Surrogate-model predictions

estimated r²SCAN+rVV10 run on Pbcn divanadium carbide (010) on Pm-3m TmAu (111) finished: ideal work of separation = 3.2 J m⁻²
estimated r²SCAN+rVV10 run on I41/amd Sn(100) on P31c Ge3N4(10-10) (remark: this method failed a lab check: work of separation) finished: ideal work of separation = 1.8 J m⁻²
estimated r²SCAN+rVV10 run on Fm-3m AcH2(111) on P4/nmm HfSiS(001) finished: ideal work of separation = 1.1 J m⁻²
estimated r²SCAN+rVV10 run on Fm-3m vanadium dihydride (110) on Cmcm vanadium monoboride (010) finished: ideal work of separation = 5.2 J m⁻²
estimated r²SCAN+rVV10 run on P4/nmm Bi2OS2(001) on P4/nmm SnO(001) finished: ideal work of separation = 0.5 J m⁻²
estimated r²SCAN+rVV10 run on Fm-3m potassium hexachloropalladate(IV) (111) on R-3m sodium yttrium sulfide (0001) finished: ideal work of separation = 0.5 J m⁻²
estimated r²SCAN+rVV10 run on Pca21 zirconia (100) on R-3m Bi2Te2S (0001) finished: ideal work of separation = 0.4 J m⁻²
estimated r²SCAN+rVV10 run on I41/amd yttrium disilicide (001) on Fm-3m thorium mononitride (100) finished: ideal work of separation = 2 J m⁻²
estimated r²SCAN+rVV10 run on Pnma GeS(100) on Pnma TlAgTe(101) finished: ideal work of separation = 0.4 J m⁻²
estimated r²SCAN+rVV10 run on Im-3m tantalum (110) on Pm-3m YbPd (111) finished: ideal work of separation = 3.6 J m⁻²
estimated r²SCAN+rVV10 run on Pnma SrCaSi(001) on Fm-3m SrO(100) finished: ideal work of separation = 0.6 J m⁻²
estimated r²SCAN+rVV10 run on Fd-3m LaRh2(100) on P63/mmc Zr(10-10) finished: ideal work of separation = 4 J m⁻²
estimated r²SCAN+rVV10 run on Pmn21 Ag3PS4(010) on P41212 TeO2(100) finished: ideal work of separation = 0.2 J m⁻²
estimated r²SCAN+rVV10 run on P-3m1 SrMg2Sb2(0001) on P3121 GaPO4(0001) finished: ideal work of separation = 2.3 J m⁻²
estimated r²SCAN+rVV10 run on Pnma ZrGe(110) on R-3m KErTe2(10-14) (remark: this method failed a lab check: work of separation) finished: ideal work of separation = 0.8 J m⁻²
estimated r²SCAN+rVV10 run on copper (111)/W5Si3-type pentamolybdenum trisilicide (101) stack (remark: this method has passed no lab check, and failed one on pairs that react) finished: ideal work of separation = 3.4 J m⁻²
estimated r²SCAN+rVV10 run on Fm-3m lanthanum antimonide (100) on I-43d Cu15Si4 (100) finished: ideal work of separation = 1.8 J m⁻²
estimated r²SCAN+rVV10 run on P42/mnm ruthenium dioxide (100) on C2/m zinc pyrovanadate (111) (remark: this method failed a lab check: work of separation) finished: ideal work of separation = 1.5 J m⁻²
estimated r²SCAN+rVV10 run on Fe(110) on VC(110) (rock salt structure) (remark: this method has passed no lab check, and failed one on pairs that react) finished: ideal work of separation = 5.1 J m⁻²
estimated r²SCAN+rVV10 run on F-43m NiMnSb(110) on Pm-3m LiTl(110) finished: ideal work of separation = 1.6 J m⁻²
estimated r²SCAN+rVV10 run on I4/m Ta4N5 (001) on P63/mmc titanium monoselenide (10-10) finished: ideal work of separation = 1.1 J m⁻²
estimated r²SCAN+rVV10 run on Fm-3m magnesium silicide (110) on F-43m cadmium selenide (110) finished: ideal work of separation = 1.5 J m⁻²
estimated r²SCAN+rVV10 run on V(110) on GaN(10−10) (wurtzite structure) (remark: this method failed its lab check) finished: ideal work of separation = 3.4 J m⁻²
estimated r²SCAN+rVV10 run on F-43m NiMnSb(111) on R-3m BaTiF6(11-20) (remark: this method failed a lab check: work of separation) finished: ideal work of separation = 1 J m⁻²